This document contains no calculations or measurements, only machine-learned estimates of what each named method would give. Some random noise has been added.

Question: For the interface between In(101) and Ta2C(0001) (anti-CdI2 structure) containing 8.0e14 atoms/cm² of P (remark: not checked against measurements), what is the relaxed adhesion energy (work per area to split the interface, minimized over which surface keeps the impurity) in ML-estimated r2SCAN? Answer: 0.9 J/m2.
Next is the 1NN complex of Cl substituting for As with the Cl interstitial in In0.5Ga0.5As, with In and Ga in alternate (001) planes (the real alloy is mostly random), where ML-estimated HSE06 puts the neutral binding energy (referenced to the two isolated neutral defects, positive if pairing is favoured) at 1.96 eV.
Turning to rutile-type TiO2(110) covered first with 5.2 S atoms per square nanometre and then with Zn(0001) (remark: not checked against measurements), the ML-estimated r2SCAN interfacial work of separation (both surfaces relaxed, impurity retained by the one that binds it more strongly) amounts to about 0.8 J/m².
Evaluating the pair binding energy (energy of the isolated neutral defects minus that of the neutral pair) for silicon with Ge on the Si sublattice sitting right next to an interstitial vanadium atom with ML-estimated HSE06 gives 0.35 eV.
We consider N on the S sublattice and the Al_W substitutional defect in adjacent positions in the bulk 2H-WS2 lattice (remark: all defects neutral), for which the ML-estimated HSE06 binding energy is 0.47 eV.
In ML-estimated HSE06, the sequential binding energy (energy with which the preformed neutral cluster holds one further neutral interstitial) associated with interstitial F trapped by a vacancy with four B on neighbouring lattice sites in silicon is about 3.11 eV.
Evaluating the total binding energy (energy released on assembling the neutral cluster from isolated neutral defects) for a vacancy decorated with two S and one Ge on adjacent substitutional sites in silicon with ML-estimated HSE06 gives about 5.94 eV.
Question: For a vacancy whose nearest neighbours include three B in Si after capturing the Au interstitial, what is the interstitial trapping energy (energy before capture minus energy after, neutral charge states throughout) in ML-estimated HSE06? Answer: 5.0 eV.
Here the neutral-pair binding energy (positive when the pair is more stable than its separate neutral parts) for a complex of substitutional N on the O site and the S interstitial at nearest-neighbour separation in TiO2 (P42/mnm) is given by ML-estimated HSE06 as 1.41 eV.
In the ML-estimated HSE06 description of the 1NN complex of Si substituting for S with a single Au atom replacing Mo in bulk 2H-MoS2, the pair stabilization energy (energy saved by combining two neutral defects into a neutral complex) is 0.8 eV.
Entry for In(101) deposited over 1.0e15 atoms/cm² of B on rutile-type MgF2(110) (remark: not checked against measurements): ML-estimated r2SCAN relaxed separation work = 0.4 J/m².
Result for a layer of La(001) on a substrate of A-type sesquioxide-type La2O3(0001) with N impurities at 5.2e14 cm⁻² sandwiched between them (remark: not checked against measurements), ML-estimated r2SCAN level, work of separation (relaxed, with the impurity staying on whichever surface gives the lower energy): 1.0 J/m2.
For reference, the ML-estimated HSE06 pair dissociation energy (energy needed to split the neutral pair into isolated neutral defects) for the Mn_i defect directly beside a single Ag atom replacing In in bixbyite In2O3 is 3.74 eV.
Evaluating the interfacial segregation energy (energy at the preferred interface site, taking the semiconductor interior as zero) for the O_i defect at the interface of Si(001) with an overlayer of Hf3Ge2 (remark: an idealized interface) with ML-estimated r2SCAN gives about -1.6 eV.
Here the segregation energy (minimum dopant energy over interface sites minus its energy within the semiconductor) for amorphous Si0.9Ge0.1O2 on Si(001) with the Sb_Si substitutional defect at the interface (remark: an idealized interface; a learned potential made the glass) is given by ML-estimated r2SCAN as -0.2 eV.
As for an interface holding C at an areal density of 2.5 nm^-2 between Rh(111) and LaAlO3(10-14) (rhombohedral perovskite structure) (remark: not checked against measurements), the relaxed adhesion energy (work per area to split the interface, minimized over which surface keeps the impurity) with ML-estimated r2SCAN comes out at 1.0 J/m².
